Q: What does ML-r2SCAN give for La2MgNi4Ga3 (P-4m2)?
A: The resistivity times mean free path along worst axis is 21.1 ×10⁻¹⁶ Ω m².

Q: What does ML-r2SCAN give for orthorhombic samarium palladium rhodium germanide Sm2PdRhGe (Imm2, orthorhombic)?
A: The resistivity times mean free path along worst axis is 36.5 ×10⁻¹⁶ Ω m².

Q: What does ML-r2SCAN+rVV10 give for rhombohedral calcium zirconium antimonide CaZrSb2 (R-3m, rhombohedral)?
A: The resistivity times mean free path along worst axis is 62 ×10⁻¹⁶ Ω m².

Q: What does ML-r2SCAN give for rhombohedral Ti16Ni4PdPt3 intermetallic (R3m, rhombohedral)?
A: The resistivity times mean free path along worst axis is 46.9 ×10⁻¹⁶ Ω m².